Compound & Space group & Case & Theory & Remark & Result \\
\hline
HgIn2Te4 & I-4 & - & ML-r2SCAN+rVV10 & - & hole eff. mass 0.47 m_0 \\
MnPdSb$_{6}$ & #12 & (131) surface plane & ML-DFT (r2SCAN) & - & work function φ 4.56 eV \\
antimony & #12 & dilute Y solute & ML-r2SCAN+rVV10 & - & heat of solution with respect to the pure elemental solute -1.38 eV \\
Sn (101)/monolayer SnS$_{2}$ contact & - & - & ML-r2SCAN+rVV10 & - & unrelaxed work of separation W$_{sep}$ 0.53 J m⁻² \\
Al3AsS3 & Pmn21 & - & ML-GW (G0W0@r2SCAN) & - & predicted energy band gap 3.44 eV \\
LiNH$_{3}$I (2L) & - & - & ML-r2SCAN+rVV10 & this method failed a lab check & work of adhesion 0.272 J m⁻² \\
amorphous Sb17In24Se59 & - & - & ML-r2SCAN+rVV10 & a learned potential made the glass & modulus of elasticity 27.2 GPa \\
Ba$_{3}$Sr$_{3}$Ti$_{2}$Se$_{5}$O$_{5}$ & #25 & - & ML-HSE06 with spin-orbit coupling where it matters, over all directions & - & electron effective mass 1.18 m_0 \\